CaAg6Al2 (space group P4/mmm) / ML-DFT (r2SCAN) / Poisson's ratio ν: 0.37
NbNi3 (space group I4/mmm) / ML-DFT (r2SCAN) / Poisson's ratio ν: 0.32
HoAgSe2 (space group P-421m) / ML-r2SCAN+rVV10 / Poisson's ratio ν: 0.30
orthorhombic RuMo3Cu4 (space group Pmmm, #47) / ML-DFT (r2SCAN) / Poisson's ratio ν: 0.33